At the ML-r2SCAN level, cubic ordered Ga<sub>0.25</sub>Al<sub>0.75</sub>Sb (P-43m, no. 215) shows an ε<sub>s</sub> of 12.8.
At the ML-r²SCAN+rVV10 with HSE06 band edges level, Pmmn CrSBr(001) on P42/mnm TiO2(100) shows a valence band offset E<sub>v</sub>(film) − E<sub>v</sub>(substrate) of 1.28 eV.
At the ML-r²SCAN+rVV10 level, monoclinic Al<sub>4</sub>SiSe<sub>3</sub>S<sub>5</sub> (Cc, no. 9) (temperature: 300) shows a Tr(κ<sub>L</sub>)/3 of the isotopically pure material at 300 K (BTE, r2SCAN functional) of 5.0 W/m·K.
At the ML-r²SCAN+U level, a tetragonal Mn<sub>2</sub>IrO<sub>6</sub>(201) slab (P-42<sub>1</sub>m, no. 113) shows a surface energy per unit area of 1.57 J/m^2.
According to ML-r²SCAN+rVV10, a tetragonal KAu<sub>2</sub>S<sub>2</sub>(103) slab (I4<sub>1</sub>/amd, no. 141) has a surface energy per unit area of 0.44 J/m^2.
At the ML-r²SCAN+rVV10 level, triclinic NiNbF<sub>10</sub> (P-1, no. 2) (remark: without LO-TO splitting) shows a highest optical phonon frequency at Γ of 832 1/cm.
At the ML-r2SCAN level, Ga–Zr–O–N glass (38.5 at.% Ga, 8.4 at.% Zr, 10.1 at.% O and 43 at.% N) (remark: a learned potential made the glass) shows a static relative permittivity ε<sub>r</sub> of 15.9.
According to ML-HSE06 + spin-orbit coupling, GaSb/Zn0.5625Mg0.4375Se0.3125Te0.6875 on GaAs(110) (remark: this method failed a lab check) has a conduction band offset E<sub>c</sub>(second layer) − E<sub>c</sub>(first layer) of 0.23 eV.